Estimated by a model fitted to DFT

Formula & Method & Work of separation [J/m²] \\
\hline
NdSb(100) deposited on NbAs(001) & surrogate r²SCAN+rVV10 & 2.36 \\